compound, space group, theory, bulk modulus [GPa]
Ni4AlSi, "C2/m, No. 12", ML-DFT-r2SCAN, 205